We used a machine-learned model to estimate what the named method would give for every value below; these are not calculations or measurements. Some random noise has been added.

Density functional theory with estimated r2SCAN+rVV10 puts the interfacial work of separation (both surfaces relaxed, impurity retained by the one that binds it more strongly) for Ag(111) on Ta-ended ε-TaN-type TaN(0001) with Mg at 0.38 monolayer coverage where the two meet (remark: this method has passed no lab check, and failed one on pairs that react) at about 2.5 J/m².
The impurity-modified work of separation that estimated r2SCAN+rVV10 assigns to a layer of Cu(111) on a substrate of Ta3N5(011) (pseudobrookite structure) with Cl at a dose of 8.9e14 cm^-2 sandwiched between them (remark: this method failed its lab check) is 0.4 J/m².
Within estimated r2SCAN, the work of separation after relaxation for the Cu(001)/MgF2(110) (rutile structure) boundary decorated with N at a coverage of 0.31 ML (remark: not checked against measurements) comes to about 0.01 J/m2.
In the case of a film of Ag(001) on rock salt-type ZrN(001) with 5.7e14 C atoms per square centimetre at the interface (remark: not checked against measurements), the relaxed adhesion energy (work per area to split the interface, minimized over which surface keeps the impurity) from estimated r2SCAN is 1.3 J/m².
System: Y2O3(110) (bixbyite structure) coated with Mo(110), with 7.6e14 atoms/cm² of N at the boundary (remark: this method failed a lab check: a work of adhesion's change between two substrates); functional: estimated r2SCAN+rVV10; impurity-modified work of separation: 1.6 J/m².
In the estimated r2SCAN description of Ag(111) deposited over 1.3e15 atoms/cm² of O on LaOBr(001) (matlockite structure) (remark: not checked against measurements), the impurity-modified work of separation is 0.0 J/m2.
What does estimated r2SCAN give for the relaxed separation work (lower of the values for leaving the impurity on the film or on the substrate) of Ru(0001) on HfO2(111) (baddeleyite structure) with S at 1/4 monolayer coverage between them (remark: not checked against measurements)? 0.1 J/m².
System: the Au(111)/VSi2(0001) (C40 structure) boundary decorated with 1.3e15 B atoms per square centimetre (remark: not checked against measurements); functional: estimated r2SCAN; relaxed separation energy per unit area: 1.51 J/m2.
Estimated r2SCAN relaxed separation work for the Cu(111)/TeO2(101) (paratellurite structure) stack with 1.3e15 atoms/cm² of B between the layers (remark: not checked against measurements): about 1.7 J/m2.
Next is the Pd(111)-on-rutile-type RuO2(110) interface carrying 8.9e14 Cl atoms per square centimetre (remark: this method has passed no lab check, and failed one on pairs that react), where estimated r2SCAN+rVV10 puts the impurity-modified work of separation at 0.81 J/m².
The estimated r2SCAN+rVV10 number for the work of separation of GaN(10-10) (wurtzite structure) coated with CuZn(110), with B at 0.88 monolayer coverage at the boundary (remark: this method failed its lab check) is 2.6 J/m2.
The estimated r2SCAN+rVV10 functional places the separation energy per unit area (after relaxation, impurity kept on the side that minimizes the energy) for the AgMg(110)/orthorhombic perovskite-type LaScO3(100) boundary decorated with 5.5 atoms of C per square nanometre (remark: this method failed a lab check: a work of adhesion's change between two substrates) at about 1.1 J/m².
In this work, the relaxed work of separation (impurity left on the energetically preferred surface) for the In(101)/ZrSi2(001) (C49 structure) stack with 13.7 atoms/nm² of N between the layers (remark: this method has passed no lab check, and failed one on pairs that react) at the estimated r2SCAN+rVV10 level is 0.8 J/m².
